C28H20Cl6FeN4 (space group P-1) by ML-r2SCAN+rVV10 shifted to the HSE06 gap → estimated energy difference ΔE (absorption onset minus band gap) 0.161 eV
KNF₆ (space group No. 166) by ML-r2SCAN shifted to the HSE06 gap → estimated energy difference ΔE (absorption onset minus band gap) 0.757 eV
PtZrO₄ (space group No. 13) by ML-r2SCAN+U shifted to the HSE06 gap → estimated energy difference ΔE (absorption onset minus band gap) 0.311 eV
Ag3PTe2S2 (space group P21) by ML-r2SCAN shifted to the HSE06 gap → estimated energy difference ΔE (absorption onset minus band gap) 0.234 eV
CdBa₂O₂Br₂ (space group No. 12) by ML-r2SCAN+rVV10 shifted to the HSE06 gap → estimated energy difference ΔE (absorption onset minus band gap) 0.274 eV
Ta₂Hg₂O₇ (space group No. 227) by ML-r2SCAN shifted to the HSE06 gap → estimated energy difference ΔE (absorption onset minus band gap) 1.037 eV
TlInThCl6 (space group P-31c) by ML-r2SCAN+rVV10 shifted to the HSE06 gap → estimated energy difference ΔE (absorption onset minus band gap) 0.164 eV
NpAcPbSe₆ (space group No. 102) by ML-r2SCAN shifted to the HSE06 gap → estimated energy difference ΔE (absorption onset minus band gap) 0.184 eV
InBa₂AsTe₅ (space group No. 36) by ML-r2SCAN+rVV10 shifted to the HSE06 gap → estimated energy difference ΔE (absorption onset minus band gap) 0.342 eV
IrSm₂Rb₂O₇ (space group No. 167) by ML-r2SCAN shifted to the HSE06 gap (remark: 4f levels left out) → estimated energy difference ΔE (absorption onset minus band gap) 0.059 eV
Sn₂Be₂As₃P (space group No. 5) by ML-r2SCAN shifted to the HSE06 gap → estimated energy difference ΔE (absorption onset minus band gap) 0.695 eV
ReCdTl₂F₈ (space group No. 2) by ML-r2SCAN+rVV10 shifted to the HSE06 gap → estimated energy difference ΔE (absorption onset minus band gap) 0.375 eV
C₂₄H₂₈B₂N₁₆O₂Sr (space group No. 2) by ML-r2SCAN shifted to the HSE06 gap → estimated energy difference ΔE (absorption onset minus band gap) 0.051 eV
TaCsSi₃O₉ (space group No. 188) by ML-r2SCAN shifted to the HSE06 gap → estimated energy difference ΔE (absorption onset minus band gap) 0.156 eV
PuInNa₂I₆ (space group No. 146) by ML-r2SCAN+rVV10 shifted to the HSE06 gap → estimated energy difference ΔE (absorption onset minus band gap) 0.143 eV
Al₇Ta₂₄ScN₄₈ (space group No. 8) by ML-r2SCAN shifted to the HSE06 gap → estimated energy difference ΔE (absorption onset minus band gap) 0.410 eV
HfNaKCl₆ (space group No. 163) by ML-r2SCAN+rVV10 shifted to the HSE06 gap → estimated energy difference ΔE (absorption onset minus band gap) 0.013 eV
PuCaS₃ (space group No. 62) by ML-r2SCAN+rVV10 shifted to the HSE06 gap → estimated energy difference ΔE (absorption onset minus band gap) 0.172 eV
MgRb₂SiS₄ (space group No. 70) by ML-r2SCAN+rVV10 shifted to the HSE06 gap → estimated energy difference ΔE (absorption onset minus band gap) 0.537 eV
Sr2GdNbO6 (space group P21/c) by ML-r2SCAN shifted to the HSE06 gap → estimated energy difference ΔE (absorption onset minus band gap) 0.218 eV
Sr2Ca(HAsO4)2(H2AsO4)2 (space group P21/c) by ML-r2SCAN shifted to the HSE06 gap → estimated energy difference ΔE (absorption onset minus band gap) 0.422 eV
C₂₆H₁₀F₂As₄Te₂ (space group No. 2) by ML-r2SCAN+rVV10 shifted to the HSE06 gap → estimated energy difference ΔE (absorption onset minus band gap) 0.101 eV
CoV₄Li₃O₁₂ (space group No. 82) by ML-r2SCAN+U shifted to the HSE06 gap → estimated energy difference ΔE (absorption onset minus band gap) 0.071 eV
AuSbV₂O₈ (space group No. 12) by ML-r2SCAN shifted to the HSE06 gap → estimated energy difference ΔE (absorption onset minus band gap) 0.135 eV